Surrogate-model predictions for real and hypothetical materials (not calculations):

ML-DFT-HSE06 run on Au4H6N7LiO2 (P21/c), missing H atom (VH) (remark: further charges may be stable) finished: (+/0) CTL above the VBM = 0.4 eV
ML-DFT-HSE06 run on chalcopyrite SnMgP2, Au at the Mg position (AuMg) (remark: further charges may be stable) finished: (+/0) CTL above the VBM = 0.3 eV
ML-DFT-HSE06 run on MgLiSi3As5 (Pna21), Sb at the Si position (SbSi) (remark: further charges may be stable) finished: (+/0) CTL above the VBM = 1.2 eV
ML-DFT-HSE06 run on ZnBeO2 (P-4m2), Zn-on-O antisite defect (ZnO) (remark: further charges may be stable) finished: (+/0) CTL above the VBM = 3.3 eV
ML-DFT-HSE06 run on Zn2SrN2 (P-3m1), Al at the Zn position (AlZn) (remark: further charges may be stable) finished: (+/0) CTL above the VBM = 1.7 eV
ML-DFT-HSE06 run on HfMo2O8 (hafnium molybdate) (C2/m), Nb at the Hf position (NbHf) (remark: further charges may be stable) finished: (+/0) CTL above the VBM = 3.5 eV
ML-r2SCAN with HSE06 band edges run on CdS (cadmium(II) sulfide) (F-43m), Br at the S position (BrS) (remark: further charges may be stable) finished: (+/0) CTL above the VBM = 2.1 eV
ML-DFT-HSE06 run on SnCdAg2Te3S (Cm), La at the Ag position (LaAg) (remark: further charges may be stable) finished: (+/0) CTL above the VBM = 0.7 eV
ML-r2SCAN+rVV10 with HSE06 band edges run on ordered Mg0.5Zn0.5Se (P-4m2), native Zn interstitial (Zn_{i}) (remark: further charges may be stable) finished: (+/0) CTL above the VBM = 2.4 eV
ML-DFT-HSE06 run on Ag3Ca2SrAs3O12 (P-1), Sm at the Ca position (SmCa) (remark: further charges may be stable; 4f levels left out) finished: (+/0) CTL above the VBM = 3.1 eV
ML-DD-RSH-CAM run on RbCO (I4/mmm), H interstitial (H_{i}) (remark: further charges may be stable) finished: (+/0) CTL above the VBM = 3.6 eV
ML-DD-RSH-CAM run on Mg4Si2O7F2 (P21/c), Mn at the Mg position (MnMg) (remark: further charges may be stable) finished: (+/0) CTL above the VBM = 3.7 eV